TiIr3 in contact with GaAs(001); ML-r2SCAN with HSE06 band edges (remark: this method failed a lab check); electron barrier 0.60 eV
RuAl in contact with Si(001), with In segregated at the interface; ML-r2SCAN with HSE06 band edges (remark: this method failed a lab check); electron barrier 0.64 eV
HfGe2 in contact with BAs(001); ML-r2SCAN with HSE06 band edges (remark: this method failed a lab check); electron barrier 1.19 eV
WB2 in contact with InGaP2(110); ML-r2SCAN with HSE06 band edges (remark: this method failed a lab check); electron barrier 0.65 eV
SrVO3 in contact with Si(110), with Ca segregated at the interface; ML-r2SCAN with HSE06 band edges (remark: this method failed a lab check); electron barrier 0.48 eV
Zr6FeAl2 in contact with Si(001); ML-r2SCAN with HSE06 band edges (remark: this method failed a lab check); electron barrier 0.25 eV
YSe in contact with c-BN(001); ML-r2SCAN with HSE06 band edges (remark: this method failed a lab check); electron barrier 3.30 eV
ErH2 in contact with GaAs(001); ML-r2SCAN with HSE06 band edges (remark: this method failed a lab check; 4f levels left out); electron barrier 0.29 eV
TiZn2 on AlSb(001); ML-r2SCAN with HSE06 band edges (remark: this method failed a lab check); electron barrier 0.97 eV
W2B in contact with 6H-SiC(0001); ML-r2SCAN with HSE06 band edges (remark: this method failed a lab check); electron barrier 0.95 eV
Ti2Ga on InAlAs2(001); ML-r2SCAN with HSE06 band edges (remark: this method failed a lab check); electron barrier 0.49 eV
OsB2 on InGaP2(001); ML-r2SCAN with HSE06 band edges (remark: this method failed a lab check); electron barrier 0.77 eV
Lu5Si3 on Si(110), with segregated H; ML-r2SCAN with HSE06 band edges (remark: this method failed a lab check); electron barrier 0.29 eV
TaPd3 in contact with AlAs(001); ML-r2SCAN with HSE06 band edges (remark: this method failed a lab check); electron barrier 0.91 eV
TaB in contact with InP(001); ML-r2SCAN with HSE06 band edges (remark: this method failed a lab check); electron barrier 0.44 eV
HfGa3 in contact with diamond(001); ML-r2SCAN with HSE06 band edges (remark: this method failed a lab check); electron barrier 4.04 eV